Estimated by a model fitted to DFT

## m-HfO2, As on Hf's site next to interstitial H
surrogate HSE06 results
binding energy (attraction positive) for As_Hf(-1) + H_i(+1) → As_Hf–H_i(0): 0.86 eV

## 4H-SiC, Ge_C-V_Si complex
estimated HSE06 results
binding energy when E_F lies at the valence band's top: 3.35 eV